Estimates, from a fitted model

Columns: ML-estimated Debye temperature [K]; ML-estimated temperature of fusion [K]; ML-estimated indentation hardness [HV]; ML-estimated volume per atom V₀ [Å³/atom]
Bi₁.₂Sb₀.₈Pt: 221 1181 555 24
LiNd₂HoTe₅: 195 1577 212 30
FeP0.98Ga0.02: 640 1522 820 11.8
SrTa3Se5: 212 1800 350 23
LiSr₂.₇Ca₀.₃: 160 745 55 46
Zn₁₇S₁₅: 339 1964 174 19.8
As₃PtW₄: 275 1733 803 16.1
Ba₂MnTaO₆: 403 2263 1021 13.5
niobium diiodide: 141 1162 144 32
Nb2S3: 357 1728 612 17.7
TbB₄Rh: 622 2286 1879 10.3
Zn₂Os₂O₇: 476 1511 1032 10.9
TiIrPd: 333 1915 576 14.8
RuGe₂: 444 1514 744 15.3
V₀.₁₂Ta₀.₈₈: 252 2787 201 17.6
LaCoSi₂: 414 1779 673 17.9
W₀.₈₈Mo₀.₁₂: 386 3318 492 15.8
MgCuBi: 226 949 260 21
HoGe₁.₈₄Si₀.₁₆Pt: 277 1566 460 18.7
Mn₆GaSb: 327 1282 468 14.8
RuC₂: 732 2015 2527 9.1
Nb₃Si₂Ni₄Ge₂: 420 1745 901 13.5
LaCo₂: 212 1274 366 16.9
SrPd₅Ge₃: 257 1351 476 17.4